# Output of a DFT surrogate for possibly hypothetical materials (not calculations)

compound, space group, system, method, remark, result
SrInO(BO3), Pnma, "neutral O vacancy, O-rich", ML-r2SCAN, -, formation energy 4.92 eV
Ba4 Hf1 O6, R-3c, T/K = 300, ML-r2SCAN, -, isotopically pure lattice thermal conductivity 2.23 W/(m K)
As3 Cr2 Cu1 O14, R-3m, -, ML-r²SCAN+U, -, formation energy -1.32 eV per atom
interface between SnP3 and 3C-SiC(001), -, -, ML-r²SCAN with HSE06 band edges, this method failed a lab check, electron barrier 0.06 eV
amorphous Si10S63Se27, -, -, ML-r²SCAN+rVV10, a learned potential made the glass, density 2.58 g/cm³
CaFe2Sb2(TaO4)6, R-3, -, ML-r²SCAN+U, -, hole mass 6.4 m_e
"In0.9375Ga0.0625P/AlAs0.8125Sb0.1875, strained to GaAs (001)", -, -, ML-HSE06 with spin–orbit coupling, this method failed a lab check, hole barrier from the first layer into the second -0.18 eV
amorphous Si81K19 oxide, -, -, ML-r²SCAN with HSE06's shift, a learned potential made the glass; this method failed a lab check, estimated Tauc gap 6.73 eV
O41 Ta2 Ti18, C2, -, ML-HSE06, -, electronic permittivity 5.50
"Al0.8125Ga0.1875As/MgS0.1875Se0.8125, strained to InAs (110)", -, -, ML-HSE06 with spin–orbit coupling, this method failed a lab check, electron barrier from the first layer into the second 0.27 eV
Co1 La7 Pt4, Cm, -, ML-r2SCAN, -, plasma frequency 2.33 eV
amorphous Si0.56Ta0.26Mg0.18O1.347N0.402, -, -, ML-HSE06, a learned potential made the glass, estimated gap with tail states 3.77 eV
Al1 Ca15 Cu3 Si9 Zn4, P6_3/mcm, -, ML-PBEsol, -, formation energy -0.43 eV per atom
Pd(001) on top of Mo-terminated CuAl2-structured Mo2B(001), -, -, ML-r²SCAN+rVV10, this method failed a lab check, work of separation 5.30 J/m²
O8 P2 Sb1 Sr1, P-3, -, ML-r2SCAN, -, formation energy -2.35 eV per atom
Nb24Ga6IrAu, R-3m, -, ML-r2SCAN, -, plasma frequency 2.94 eV
amorphous 41.8In2O3-39.7SnO2-18.4SiO2 (mol%), -, -, ML-r2SCAN, a learned potential made the glass, static dielectric constant 14.2
amorphous Se24Ge21Te55, -, -, ML-r²SCAN with HSE06's shift, a learned potential made the glass; this method failed a lab check, estimated Tauc gap 0.80 eV
Fm-3m Au(100) on I-42d CuPN2(101), -, -, ML-r²SCAN+rVV10 with HSE06 band edges, this method failed a lab check, electron barrier 2.15 eV
monolayer HfS2 on Ta(100), -, -, ML-r²SCAN+rVV10, -, unrelaxed work of separation 2.90 J/m²
Ru, P6_3/mmc, dilute Y solute, ML-r2SCAN, -, heat of solution from its element 1.63 eV
Al3 F17 Sn2, C2/c, barium-on-tin substitution (Ba_Sn), ML-r²SCAN with HSE06 band edges, further charges may be stable, transition level above valence band (+1/0) 1.59 eV
Li4B9S9, P-1, temperature: 300, ML-r2SCAN, -, mean lattice thermal conductivity with one isotope of each element at 300 K by the Boltzmann equation in r2SCAN 1.21 W/(m K)
Os(0001) on HfGeO4(112) (scheelite structure), -, -, ML-r²SCAN+rVV10 with HSE06 band edges, -, electron barrier 2.92 eV
monolayer BiOCl on ZrSiTe, -, -, ML-r²SCAN+rVV10, -, unrelaxed work of separation 0.20 J/m²
Mn2Sn3Ge3Te4S4, I-42m, -, ML-r²SCAN+rVV10, -, bulk modulus 35.9 GPa
Sc, P6_3/mmc, dilute Co solute, ML-r2SCAN, -, heat of solution from its element 0.56 eV
interface between Ti3Rh5 and AlAs(001), -, -, ML-r2SCAN, -, interface energy 0.86 J/m²
Ti3Ta on amorphous HfSiO4, -, -, ML-r2SCAN, a learned potential made the glass; this method failed a lab check, effective work function 4.00 eV
Fm-3m Pt(111) on I4122 CdAs2(100), -, -, ML-r²SCAN+rVV10 with HSE06 band edges, this method failed a lab check, electron barrier 0.10 eV
SrO(100) covered by IrO2(101), -, -, ML-r²SCAN+rVV10 with HSE06 band edges, this method failed a lab check, electron barrier 2.93 eV
"ReTa gate on a-HfO2, with 2 O/nm² at the interface", -, -, ML-r2SCAN, a learned potential made the glass, unrelaxed work of separation 3.40 J/m²